Estimates for ideal, clean interfaces

Within estimated r2SCAN+rVV10, hafnium silicate (110) on calcium sulfide (100) is found to have a work per unit area to separate the interface into two free surfaces of 0.45 J m⁻².